formula	functional	remark	W$_{sep}$ [J/m2]
tetragonal CoSn$_2$(110)/zircon-type HfSiO$_4$(110)	ML-r2SCAN+rVV10	this method failed a lab check	0.56
scheelite CaWO$_4$(112)/zinc-blende AlSb(100)	ML-r2SCAN+rVV10	this method failed a lab check	0.87